These calculated values have been blurred a little, so none is exact

When S on N's site next to a vacancy of Al in wurtzite AlN (P63mc) is calculated with approximate HSE06 (remark: S_N–v_Al can rearrange into a lower defect; v_Al can rearrange into a lower defect), the binding energy (positive if they attract) (S_N(+1) + v_Al(0) → S_N–v_Al(+1)) is 2.44 eV. We ran approximate HSE06 on the complex formed by a substitutional N impurity at the O site and a substitutional Ga impurity at the Zr site (N_O–Ga_Zr) in monoclinic ZrO2 (P21/c, monoclinic) and found that its binding energy (positive if they attract) (Ga_Zr(-1) + N_O(+5) → Ga_Zr–N_O(+4)) is 2.57 eV. We ran approximate HSE06 on the complex formed by a substitutional N impurity at the O site and a substitutional N impurity at the O site (N_O–N_O) in HfO2 (Pca21, orthorhombic) and found that its binding energy (positive if they attract) (N_O(0) + N_O(+1) → N_O–N_O(+1)) is 2.33 eV. When the complex formed by a substitutional Li impurity at the Ga site and a substitutional Ca impurity at the Ga site (Li_Ga–Ca_Ga) in GaN is calculated with approximate HSE06, the binding energy (positive if they attract) (Fermi level at mid-gap) is -0.39 eV. When the complex formed by a substitutional Zr impurity at the Si site and a substitutional Al impurity at the Si site (Zr_Si–Al_Si) in α-quartz SiO2 is calculated with approximate HSE06, the binding energy (positive if they attract) (between neutral defects) is 0.03 eV. We ran approximate HSE06 on the complex formed by a substitutional Si impurity at the Al site and a substitutional Mg impurity at the Al site (Si_Al–Mg_Al) in alpha-Al2O3 and found that its binding energy (positive if they attract) (Fermi level at the valence band's top) is -0.07 eV. We ran approximate HSE06 on the complex formed by a substitutional S impurity at the C site and a substitutional P impurity at the Si site (S_C–P_Si) in 4H-SiC (P63mc, hexagonal) and found that its binding energy (positive if they attract) (P_Si(+1) + S_C(0) → P_Si–S_C(+1)) is 1.07 eV. When the complex formed by a substitutional Sn impurity at the Ga site and a substitutional S impurity at the O site (Sn_Ga–S_O) in monoclinic Ga2O3 is calculated with approximate HSE06, the binding energy (positive if they attract) (between neutral defects) is -0.55 eV. When the complex formed by a substitutional Ta impurity at the Hf site and a substitutional La impurity at the Zr site (Ta_Hf–La_Zr) in ordered Hf0.5Zr0.5O2 (Pc, monoclinic) (long-range-ordered alloy) is calculated with approximate HSE06 (remark: some electrons of La_Zr–Ta_Hf(-4) may be the host's own; some electrons of Ta_Hf(-4) may be the host's own), the binding energy (positive if they attract) (Fermi level at the conduction band's bottom) is 0.28 eV. We ran approximate HSE06 on C on O's site next to Hf on In's site in bixbyite In2O3 (Ia-3) and found that its binding energy (positive if they attract) (C_O(+2) + Hf_In(+1) + 3 e⁻ → C_O–Hf_In(0)) is -0.42 eV.